Calculated results with some random noise added

4H-SiC [P63mc], vacancy of C next to a vacancy of Si / approximate HSE06 / acceptor ionization energy (0/-1): 2.04 eV
diamond cubic Si [Fd-3m], Au on Si's site next to Se on Si's site / approximate HSE06 / transition level ε(+1/0) measured from the VBM: 0.18 eV